Sr4Hf3O10 (space group I4/mmm); ML-r2SCAN+U; average linear thermal expansion coefficient at 300 K 7.9 ppm/K
SnV2Br6 (space group P-31m); ML-r2SCAN+rVV10, quasi-harmonic to first order; α_V/3 at 300 K (r2SCAN) 19.6 ppm/K
Si2SbPW2 (space group P2); ML-r2SCAN, quasi-harmonic to first order; α_V/3 at 300 K (r2SCAN) 6.3 ppm/K
RuSi4P4 (space group P1); ML-r2SCAN, quasi-harmonic to first order; α_V/3 at 300 K (r2SCAN) 4.8 ppm/K
ZrRhSi (space group Pnma); ML-r2SCAN; average linear thermal expansion coefficient at 300 K 7.8 ppm/K
Sr3Al7GeC6 (space group Pmmn); ML-r2SCAN, quasi-harmonic to first order; α_V/3 at 300 K (r2SCAN) 8.0 ppm/K
Ti4Pt2Cu3 (space group P-3m1); ML-r2SCAN, quasi-harmonic to first order; α_V/3 at 300 K (r2SCAN) 10.9 ppm/K
K2LiBO3 (space group C2); ML-r2SCAN+U; average linear thermal expansion coefficient at 300 K 24.0 ppm/K
Be2V2CO9 (space group C2); ML-r2SCAN; average linear thermal expansion coefficient at 300 K 7.1 ppm/K
ThFe5 (space group P6/mmm); ML-r2SCAN, quasi-harmonic to first order; α_V/3 at 300 K (r2SCAN) 11.3 ppm/K
TiRhSi (space group Pnma); ML-r2SCAN, quasi-harmonic to first order; α_V/3 at 300 K (r2SCAN) 8.0 ppm/K
V2NiAu (space group P4/mmm); ML-r2SCAN; average linear thermal expansion coefficient at 300 K 11.5 ppm/K